Neural-network predictions

Q: What does ML-r²SCAN+rVV10 give for W(110) on a calcium hexaboride-type LaB6(111) substrate (remark: this method failed a lab check)?
A: The work of separation is 3.3 J/m².

Task: estimate the ML-r²SCAN+rVV10 result for Nb(110) on a MnP-type PtSi(111) substrate (remark: this method failed a lab check).
Answer: work of separation 4.0 J/m²

Task: estimate the ML-r²SCAN+rVV10 result for Ga(010) on a wurtzite-type BeO(10−10) substrate (remark: this method failed a lab check).
Answer: work of separation 0.4 J/m²

Task: estimate the ML-r²SCAN+rVV10 result for Mo(110) on a MnP-type NiGe(210) substrate (remark: this method failed a lab check).
Answer: work of separation 3.5 J/m²

Task: estimate the ML-r²SCAN+rVV10 result for RuAl(110) on NiSi(111) (MnP structure) (remark: this method failed a lab check).
Answer: work of separation 3.8 J/m²

Task: estimate the ML-r²SCAN+rVV10 result for Ag(001) on a B-terminated aluminium diboride-type MgB2(0001) substrate (remark: this method failed a lab check).
Answer: work of separation 2.7 J/m²

Task: estimate the ML-r²SCAN+rVV10 result for Ga(010) on a C40-type VSi2(0001) substrate (remark: this method failed a lab check).
Answer: work of separation 2.2 J/m²

Q: What does ML-r²SCAN+rVV10 give for Cu(111) on Pd-ended PdCoO2(0001) (delafossite structure) (remark: this method failed a lab check)?
A: The work of separation is 4.1 J/m².

Task: estimate the ML-r²SCAN+rVV10 result for Mg(0001) on a CuAl2-type Ta2B(101) substrate (remark: this method failed a lab check).
Answer: work of separation 2.7 J/m²

Q: What does ML-r²SCAN+rVV10 give for Na(110) on a Ti-terminated 211 MAX-type Ti2SC(0001) substrate (remark: this method failed a lab check)?
A: The work of separation is 1.5 J/m².

Q: What does ML-r²SCAN+rVV10 give for Mo(110) on a tugarinovite-type WO2(100) substrate (remark: this method failed a lab check)?
A: The work of separation is 2.8 J/m².

Q: What does ML-r²SCAN+rVV10 give for AgMg(110) on a bismite-type Bi2O3(010) substrate (remark: this method failed a lab check)?
A: The work of separation is 0.9 J/m².